# Neural-network predictions for known or invented materials

Formula & Symmetry & System & Theory & Remark & Result \\
\hline
MgCdSi2P4(100) surface & I-4, no. 82 & - & ML-r²SCAN+rVV10 & - & ionization energy 5.26 eV \\
amorphous Sb34Al25Se41 & - & - & ML-r²SCAN+rVV10 & a learned potential made the glass & modulus of elasticity 35.0 GPa \\
V3Pt on AlSb(001) & - & - & ML-r2SCAN meta-GGA & - & specific interfacial energy 0.94 J/m2 \\
AgInAl4Te8 & C2, no. 5 & - & ML-r2SCAN meta-GGA & - & B0 30.9 GPa \\
MoRh3 on 4H-SiC(000-1) & - & - & ML-r²SCAN with HSE06 band edges & this method failed a lab check & electron injection barrier 1.22 eV \\
ScNi on SiGe(001) & - & - & ML-r2SCAN meta-GGA & - & specific interfacial energy -0.54 J/m2 \\
YAlCo2Ge3 & Fm-3m, no. 225 & - & ML-r2SCAN meta-GGA & - & intraband plasma frequency 2.78 eV \\
In0.1875Al0.0625Ga0.75As–ZnSe heterointerface on GaAs(001) & - & - & ML-HSE06 + spin-orbit coupling & this method failed a lab check & electron barrier from In0.1875Al0.0625Ga0.75As into ZnSe 0.23 eV \\
BaNi2ZnO4 & Cmcm & (130) surface, from the bulk band edges & ML-HSE06 hybrid DFT & - & ionization energy 4.50 eV \\
melt-quenched amorphous Se0.36Si0.35Ga0.22Ge0.07 & - & - & ML-r²SCAN with HSE06's shift & a learned potential made the glass; this method failed a lab check & estimated optical band gap Eg from the Tauc plot 1.26 eV \\
AgTaO3 & R3c & at 300 K & ML-r2SCAN meta-GGA & - & phonon thermal conductivity of the isotopically pure crystal 4.2 W/m·K \\
Ca3Tl4Se3O6 & Pmmm, no. 47 & hydrogen interstitial (H_{i}), in the growth that favours it most & ML-r²SCAN with HSE06 band edges & further charges may be stable & formation energy ΔEf with the Fermi level at the center of the bandgap 0.21 eV \\
MgCo2SiN & Cmcm & - & ML-r2SCAN meta-GGA & - & estimated band gap 0.00 eV \\
Na2SrTaO3F3 & R3m, no. 160 & - & ML-r2SCAN meta-GGA & - & rigidity modulus 34.3 GPa \\
LiTlO & Pmmn & - & ML-r²SCAN+rVV10 & - & average electron effective mass 0.32 m0 \\
amorphous Zr0.9Nd0.1O1.95/ML MoS2 & - & - & ML-r²SCAN with hybrid band edges & a learned potential made the glass; this method failed a lab check; 4f levels left out & electron barrier from MoS2 into Zr0.9Nd0.1O1.95 2.15 eV \\
AlAsSb (Sb content 68.75%)–AlP heterointerface on GaSb(001) & - & - & ML-HSE06 + spin-orbit coupling & this method failed a lab check & hole barrier from AlAs0.3125Sb0.6875 into AlP 0.48 eV \\
tetragonal Nb5Si3(110)/orthorhombic ScAlN2(110) [wurtzite (10-10)] interface & - & - & ML-r²SCAN+rVV10 with HSE06 band edges & this method failed a lab check & electron injection barrier 1.54 eV \\
Mg7Ni2Os7Rh(211) surface & Pm-3m, no. 221 & - & ML-r2SCAN meta-GGA & - & surface formation energy 1.77 J/m2 \\
Re(0001)/CuAlO2(01−12) & - & - & ML-r²SCAN+rVV10 & this method failed a lab check & interface separation energy 1.62 J/m2 \\
V5Si3 on SiGe(001) & - & - & ML-r2SCAN meta-GGA & - & specific interfacial energy 1.68 J/m2 \\
AgPd3S6 & P6322 & - & ML-r2SCAN meta-GGA & without LO-TO splitting & highest phonon wavenumber at q = 0 (without LO–TO splitting) 393 cm^-1 \\
NbPt3Al2(102) surface & P4/mmm, no. 123 & - & ML-r2SCAN meta-GGA & - & work function 4.71 eV \\
WC-type MoP(10-11)/α-Mg3Sb2(10-11) interface & - & - & ML-r²SCAN+rVV10 with HSE06 band edges & this method failed a lab check & electron injection barrier 0.10 eV \\